Machine-learning estimates, not calculations

orthorhombic Ba2ZnBi2 (011) with a cubic zinc sulfide (110) overlayer by surrogate r2SCAN+rVV10 → ideal work of separation (W_sep) 0.65 J/m²
cubic rubidium chloride (110) with a cubic YMg (110) overlayer by surrogate r2SCAN+rVV10 (remark: this method failed a lab check: work of separation) → ideal work of separation (W_sep) 0.45 J/m²
hexagonal zinc (0001) with an antiperovskite Ti3InN (100) overlayer by surrogate r2SCAN+rVV10 → ideal work of separation (W_sep) 2.28 J/m²
rhombohedral sodium bifluoride (01-12) with an orthorhombic K2PtS2 (001) overlayer by surrogate r2SCAN+rVV10 → ideal work of separation (W_sep) 0.25 J/m²
α-Ti2Se (010) with a fcc copper (111) overlayer by surrogate r2SCAN+rVV10 → ideal work of separation (W_sep) 2.66 J/m²
cubic aluminum arsenide (110) with a half-Heusler yttrium platinum antimonide (110) overlayer by surrogate r2SCAN+rVV10 → ideal work of separation (W_sep) 1.19 J/m²
CsCl-type thorium monotelluride (111) with a bcc niobium (110) overlayer by surrogate r2SCAN+rVV10 → ideal work of separation (W_sep) 2.65 J/m²
zircon-type hafnium silicate (110) with a cubic yttrium monoselenide (100) overlayer by surrogate r2SCAN+rVV10 (remark: this method failed a lab check: work of separation) → ideal work of separation (W_sep) 0.76 J/m²
orthorhombic Ba2ZnAs2 (010) with a tetragonal Zr3GeO8 (101) overlayer by surrogate r2SCAN+rVV10 → ideal work of separation (W_sep) 1.25 J/m²
tetragonal iron platinum (101) with a tetragonal HfSiS (001) overlayer by surrogate r2SCAN+rVV10 → ideal work of separation (W_sep) 1.42 J/m²
tetragonal lithium hydroxide (001) with a bcc niobium (110) overlayer by surrogate r2SCAN+rVV10 (remark: this method failed a lab check: work of separation) → ideal work of separation (W_sep) 0.54 J/m²
tetragonal V3B2 (201) with a hexagonal scandium diboride (0001) overlayer by surrogate r2SCAN+rVV10 → ideal work of separation (W_sep) 6.12 J/m²
tetragonal molybdenum dioxide (100) with a cubic Co2MnSi (110) overlayer by surrogate r2SCAN+rVV10 → ideal work of separation (W_sep) 1.65 J/m²
tetragonal PdHg (101) with a η′-Cu6Sn5 (001) overlayer by surrogate r2SCAN+rVV10 → ideal work of separation (W_sep) 1.86 J/m²
TiN(001) on YAlO3(001) (orthorhombic perovskite structure) by surrogate r2SCAN+rVV10 (remark: this method failed a lab check: a work of adhesion's change between two substrates) → separation work 1.49 J/m²
wolframite indium niobate (010) with a hexagonal LaZn5 (11-21) overlayer by surrogate r2SCAN+rVV10 (remark: this method failed a lab check: work of separation) → ideal work of separation (W_sep) 1.77 J/m²